Machine-learning estimates, not calculations

{"formula": "Pd₃S(111) deposited on NbB(001)", "xc": "ML-estimated r2SCAN+rVV10", "work of interfacial separation [J/m2]": 3.95}
{"formula": "InP(110) deposited on MgWO₄(110)", "xc": "ML-estimated r2SCAN+rVV10", "work of interfacial separation [J/m2]": 0.45}